Machine-learning estimates, not calculations

| formula | symmetry | case | method | result |
|---|---|---|---|---|
| monoclinic HfO2 | P21/c | interstitial Cu next to interstitial F | ML-estimated HSE06 | binding energy of the complex (positive means attraction) for Cu$_{i}^{••}$ + F$_{i}$′ → (Cu$_{i}$-F$_{i}$)$^{•}$ 0.86 eV |
| 2H-tungsten(IV) sulfide | P6$_3$/mmc | yttrium–iron complex (Y$_{W}$–Fe$_{i}$) | estimated HSE06 | binding energy of the complex (positive means attraction) for Y$_{W}$′ + Fe$_{i}^{•}$ → (Y$_{W}$-Fe$_{i}$)$^{×}$ 1.54 eV |
| cubic yttrium sesquioxide | Ia$\bar{3}$ | sodium–oxygen complex (Na$_{i}$–O$_{i}$) | ML-predicted HSE06 | binding energy of the complex (positive means attraction) for Na$_{i}^{•}$ + O$_{i}^{×}$ → (Na$_{i}$-O$_{i}$)$^{•}$ 0.14 eV |
| GaN (gallium mononitride) | - | tantalum–titanium complex (Ta$_{Ga}$–Ti$_{Ga}$) | ML-estimated HSE06 | binding energy of the complex (positive means attraction) for Ta$_{Ga}^{×}$ + Ti$_{Ga}^{×}$ → (Ta$_{Ga}$-Ti$_{Ga}$)$^{×}$ 0.46 eV |
| alpha-aluminum(III) oxide | R$\bar{3}$c | iron–silicon complex (Fe$_{Al}$–Si$_{Al}$) | ML-HSE06 | binding energy of the complex (positive means attraction) for Fe$_{Al}^{•}$ + Si$_{Al}^{•}$ → (Fe$_{Al}$-Si$_{Al}$)$^{••}$ -0.32 eV |
| AlN (aluminium nitride) | - | manganese–yttrium complex (Mn$_{Al}$–Y$_{Al}$) | ML-HSE06 | binding energy of the complex (positive means attraction) for E$_F$ at midgap 0.06 eV |
| Ge (germanium) | - | carbon–antimony complex (C$_{Ge}$–Sb$_{Ge}$) | ML-HSE06 | binding energy of the complex (positive means attraction) for neutral defects 0.06 eV |
| 4H-carborundum | P6$_3$mc | molybdenum–titanium complex (Mo$_{Si}$–Ti$_{Si}$) | surrogate HSE06 | binding energy of the complex (positive means attraction) for Mo$_{Si}^{•}$ + Ti$_{Si}^{×}$ → (Mo$_{Si}$-Ti$_{Si}$)$^{•}$ 0.18 eV |
| 2H-WSe2 | P63/mmc | Al on W's site next to interstitial Fe | estimated HSE06 | binding energy of the complex (positive means attraction) for E$_F$ at the VBM 1.22 eV |
| rutile TiO2 | P42/mnm | Mn on Ti's site next to a vacancy of O | ML-estimated HSE06 | binding energy of the complex (positive means attraction) for Mn$_{Ti}$′ + v$_{O}^{••}$ → (Mn$_{Ti}$-v$_{O}$)$^{•}$ 0.29 eV |
| monoclinic zirconium(IV) oxide | - | indium–potassium complex (In$_{Zr}$–K$_{Zr}$) | ML-predicted HSE06 | binding energy of the complex (positive means attraction) for In$_{Zr}$′ + K$_{Zr}$′ → (In$_{Zr}$-K$_{Zr}$)′′ 0.57 eV |
| monoclinic gallium sesquioxide | - | phosphorus–tungsten complex (P$_{Ga}$–W$_{Ga}$) | estimated HSE06 | binding energy of the complex (positive means attraction) for P$_{Ga}^{×}$ + W$_{Ga}^{×}$ → (P$_{Ga}$-W$_{Ga}$)$^{×}$ 0.26 eV |
| 2H-moly disulfide | - | arsenic–oxygen complex (As$_{S}$–O$_{S}$) | surrogate HSE06 | binding energy of the complex (positive means attraction) for As$_{S}^{×}$ + O$_{S}^{×}$ → (As$_{S}$-O$_{S}$)$^{×}$ 0.06 eV |
| Si (elemental silicon) | - | chromium–zirconium complex (Cr$_{Si}$–Zr$_{Si}$) | estimated HSE06 | binding energy of the complex (positive means attraction) for Cr$_{Si}^{••}$ + Zr$_{Si}^{×}$ → (Cr$_{Si}$-Zr$_{Si}$)$^{••}$ 0.51 eV |
| diamond (carbon) | - | arsenic–platinum complex (As$_{C}$–Pt$_{C}$) | ML-estimated HSE06 | binding energy of the complex (positive means attraction) for neutral defects 3.7 eV |
| bixbyite diindium trioxide | - | iron–zinc complex (Fe$_{In}$–Zn$_{In}$) | ML-predicted HSE06 | binding energy of the complex (positive means attraction) for Fermi level at the host's own trapped hole's level 0.08 eV |
| rutile germanium(IV) oxide | P4$_2$/mnm | magnesium–nitrogen complex (Mg$_{Ge}$–N$_{O}$) | surrogate HSE06 | binding energy of the complex (positive means attraction) for Mg$_{Ge}^{×}$ + N$_{O}^{••••}$ → (Mg$_{Ge}$-N$_{O}$)$^{••••}$ 3.59 eV |
| AlAs (aluminium arsenide) | - | copper–scandium complex (Cu$_{Al}$–Sc$_{Al}$) | ML-HSE06 | binding energy of the complex (positive means attraction) for Cu$_{Al}$′ + Sc$_{Al}^{×}$ → (Cu$_{Al}$-Sc$_{Al}$)′ 0.09 eV |
| zinc blende GeSi | - | gallium–hafnium complex (Ga$_{Ge}$–Hf$_{Ge}$), an ordered alloy | ML-predicted HSE06 | binding energy of the complex (positive means attraction) for Ga$_{Ge}$′ + Hf$_{Ge}^{×}$ → (Ga$_{Ge}$-Hf$_{Ge}$)′ 0.04 eV |
| ZrSiO4 | I41/amd | Lu on Zr's site next to interstitial H | ML-predicted HSE06 | binding energy of the complex (positive means attraction) for Lu$_{Zr}^{×}$ + H$_{i}^{•}$ → (Lu$_{Zr}$-H$_{i}$)$^{•}$ 0.19 eV |
| HfZrO$_4$ (hafnium zirconate) | Pc | sodium–chromium complex (Na$_{Zr}$–Cr$_{i}$), an ordered alloy | ML-HSE06 | binding energy of the complex (positive means attraction) for Na$_{Zr}$′′ + Cr$_{i}^{•••}$ → (Na$_{Zr}$-Cr$_{i}$)$^{•}$ 3.02 eV |
| cubic ZnTe | - | B on the Zn site complexed with a Zn monovacancy | ML-predicted HSE06 | binding energy of the complex (positive means attraction) for B$_{Zn}^{•}$ + v$_{Zn}$′ → (B$_{Zn}$-v$_{Zn}$)$^{×}$ 0.54 eV |
| GaAs (gallium monoarsenide) | - | titanium–hydrogen complex (Ti$_{Ga}$–H$_{i}$) | ML-HSE06 | binding energy of the complex (positive means attraction) for E$_F$ at midgap 0.55 eV |
| rutile tin(IV) oxide | - | carbon–fluorine complex (C$_{O}$–F$_{i}$) | ML-HSE06 | binding energy of the complex (positive means attraction) for E$_F$ at the CBM 0.42 eV |